{"compound": "Nb4AlGa2", "space_group": "Immm", "method": "ML-r2SCAN", "plasma frequency [eV]": 3.6}
{"compound": "Ag3P", "space_group": "Pmmn", "method": "ML-r2SCAN", "plasma frequency [eV]": 2.7}
{"compound": "CsK2Mo6W3N12", "space_group": "P-3m1", "method": "an ML model of the bands' velocities (r²SCAN, with PBEsol's spin-orbit correction)", "plasma energy in r2SCAN [eV]": 2.6}
{"compound": "Ru4BeSi3", "space_group": "I4/mmm", "method": "ML-r2SCAN", "plasma frequency [eV]": 6.6}
{"compound": "HgAs2", "space_group": "C2/m", "method": "ML-r2SCAN", "plasma frequency [eV]": 2.8}
{"compound": "NbAl2Pt2Au", "space_group": "Imma", "method": "ML-r2SCAN", "plasma frequency [eV]": 4.3}
{"compound": "Ni13Si3", "space_group": "Im-3m", "method": "ML-r2SCAN", "plasma frequency [eV]": 3.2}
{"compound": "CaPd2As", "space_group": "Pnma", "method": "ML-r2SCAN", "plasma frequency [eV]": 2.4}
{"compound": "RuRhAl2", "space_group": "Fm-3m", "method": "ML-r2SCAN", "plasma frequency [eV]": 6.3}
{"compound": "Sr2PdAu3Ga4", "space_group": "P-4m2", "method": "ML-r2SCAN", "plasma frequency [eV]": 4.9}
{"compound": "Ti3S4F", "space_group": "P63/mmc", "method": "ML-r²SCAN+rVV10", "plasma frequency [eV]": 1.9}
{"compound": "Cr2MnAl", "space_group": "Immm", "method": "ML-r²SCAN, from the Fermi surface", "mean plasma frequency [eV]": 2.6}